Surrogate-model predictions

Within estimated r2SCAN+rVV10, a film of Fm3̄m MgSe(100) on F4̄3m InP(100) is found to have a work of separation per unit area of 0.51 J/m^2. Within estimated r2SCAN+rVV10, a film of Pm3̄n Nb₃Ge(111) on P4/mmm MnPd(110) is found to have a work of separation per unit area of 3.31 J/m^2. a film of R3̄m RbHoO₂(101̄4) on I4₁/a SrMoO₄(112) was studied in estimated r2SCAN+rVV10, where its work of separation per unit area equals 0.86 J/m^2. Fd-3m CoAl2O4(100) on I-42d AgGaS2(101) was studied in estimated r2SCAN+rVV10, where its work of separation per unit area equals 1.51 J/m^2.